Machine-learning estimates (not first-principles results).

Calculations on the (10-10) surface of Ni2Au7 (P-31m) with ML-RPBE yield an Ead of O using RPBE of 1.98 eV. With ML-r2SCAN with HSE06 band edges, we obtain for the Si_V defect in CuVO3 (R-3) (remark: further charges may be stable) a transition level ε(0/-) measured from the VBM of 0.16 eV.